Compound	Space group	System	Method	Result
FeInCu2La	P4/nmm	-	ML-r2SCAN	plasma frequency 3.36 eV
HfPt4Sm	P6/mmm	(0001)-oriented surface	ML-RPBE	adsorption energy of CH3 by RPBE 0.56 eV